formula	space group	theory	effective mass of electrons [m0]
tetragonal IrNiLiF₆	P4₂nm	ML-r2SCAN+U	13.2
KYMgI4Cl2	P-31c	ML-r2SCAN+rVV10	2.22
trigonal copper(I) hexafluorophosphate (CuPF₆)	P3̄1c	ML-DFT (r2SCAN)	0.65
Ba6Co11Al2O26	P-3m1	ML-r2SCAN+U	10.2
orthorhombic Mo₂HfO₅	Cmcm	ML-r2SCAN+U	1.41
trigonal sodium phosphate dibasic (Na₂HPO₄)	P3₁12	ML-DFT (r2SCAN)	0.51
triclinic GaGe₂Bi₄PSe₁₀S₂	P1̄	ML-r2SCAN+rVV10	0.51
triclinic TlVP₄O₁₄	P1	ML-r2SCAN+U	4.0
Ba2CuBi	Fm-3m	ML-r2SCAN+rVV10	0.201
orthorhombic ScBO₂Se	Cmc2₁	ML-DFT (r2SCAN)	1.39
orthorhombic GaLiCs₂P₂	Ibam	ML-r2SCAN+rVV10	0.59
Ti2Zn3Ga2SnN8	P2/m	ML-r2SCAN+rVV10	0.85
Sr3ScSb3	Cmce	ML-r2SCAN+rVV10	1.24
monoclinic HfNiNa₄Te₆	C2	ML-r2SCAN+U	1.17
tetragonal Bi₆Cr₂O₁₂F₃	P4/n	ML-DFT (r2SCAN)	4.7
triclinic C₁₈H₂₈CoN₆O₁₂	P1̄	ML-r2SCAN+rVV10	10.9